Machine-learning estimates, not calculations

{"formula": "monoclinic HfO2", "case": "Li on Hf's site next to interstitial O", "xc": "estimated HSE06", "binding energy of the pair in charge state -3 [eV]": 0.8}